Surrogate-model predictions

With ML-r2SCAN with HSE06 band edges, we obtain for substitutional silver on the aluminum site (AgAl) in Al5As3S3 (Pmm2, no. 25) (remark: further charges may be stable) a transition level above valence band (0/-1) of 0.80 eV. With ML-r2SCAN with HSE06 band edges, we obtain for Cu on Ca's site in CuCa2GaS4 (I-4) (remark: further charges may be stable) a transition level above valence band (0/-1) of 0.95 eV. Calculations on substitutional cobalt on the gallium site (CoGa) in Ga2O7Si2 (P21/c, no. 14) with ML-r2SCAN with HSE06 band edges (remark: further charges may be stable) yield a transition level above valence band (0/-1) of 3.36 eV. Calculations on substitutional fluorine on the selenium site (FSe) in CuP2Se (Pbca, no. 61) with ML-r2SCAN+rVV10 with HSE06 band edges (remark: further charges may be stable) yield a transition level above valence band (0/-1) of 0.64 eV. Calculations on a lanthanum vacancy (VLa) in Al6AuGaLa8O24 (P-1, no. 2) with ML-DD-RSH-CAM (remark: further charges may be stable) yield a transition level above valence band (0/-1) of 1.42 eV. With ML-r2SCAN+rVV10 with HSE06 band edges, we obtain for a silver vacancy (VAg) in AgCuMgSiTe4 (I-4, no. 82) (remark: further charges may be stable) a transition level above valence band (0/-1) of 0.06 eV. With ML-HSE06, we obtain for substitutional dysprosium on the silver site in AgBaFTe (P4/nmm) (remark: further charges may be stable; 4f levels left out) a transition level above valence band (0/-1) of 2.29 eV. Calculations on substitutional nitrogen on the oxygen site (NO) in palladium selenite (P21/m, no. 11) with ML-HSE06 (remark: further charges may be stable) yield a transition level above valence band (0/-1) of 1.46 eV. With ML-r2SCAN with HSE06 band edges, we obtain for a phosphorus vacancy (VP) in In2P3Sc (Cc, no. 9) (remark: further charges may be stable) a transition level above valence band (0/-1) of 1.25 eV. With ML-HSE06, we obtain for a hydrogen interstitial (H_i) in zinc metatitanate (R-3, no. 148) (remark: further charges may be stable) a transition level above valence band (0/-1) of 4.32 eV. With ML-r2SCAN with HSE06 band edges, we obtain for substitutional vanadium on the boron site in AsBBa3O3 (P63/mmc, no. 194) (remark: further charges may be stable) a transition level above valence band (0/-1) of 1.71 eV. With ML-r2SCAN with HSE06 band edges, we obtain for substitutional nitrogen on the oxygen site (NO) in orthorhombic scandium molybdate (remark: further charges may be stable) a transition level above valence band (0/-1) of 2.42 eV. Calculations on a cobalt antisite on the sulfur site (CoS) in CoGeS (Pbca, no. 61) with ML-r2SCAN with HSE06 band edges (remark: further charges may be stable) yield a transition level above valence band (0/-1) of 0.52 eV. Calculations on a scandium antisite on the lithium site (ScLi) in Li2SbScSe4 (P2/m, no. 10) with ML-r2SCAN with HSE06 band edges (remark: further charges may be stable) yield a transition level above valence band (0/-1) of 1.41 eV. With ML-r2SCAN with HSE06 band edges, we obtain for substitutional fluorine on the oxygen site (FO) in aluminum tantalate (C2/m, no. 12) (remark: further charges may be stable) a transition level above valence band (0/-1) of 5.39 eV. Calculations on substitutional chlorine on the oxygen site (ClO) in InMo4O16Rb5 (C2/c, no. 15) with ML-r2SCAN with HSE06 band edges (remark: further charges may be stable) yield a transition level above valence band (0/-1) of 4.86 eV.